Properties predicted by machine learning for possibly hypothetical materials.

When a ScB12 contact to AlGaN2 (10-10) is calculated with ML-r2SCAN with HSE06 band edges (remark: this method failed a lab check), the n-type SBH is 1.59 eV.
We ran ML-r2SCAN with HSE06 band edges on a Nb6C5 contact to AlGaAs2 (001) (remark: this method failed a lab check) and found that its n-type SBH is 0.75 eV.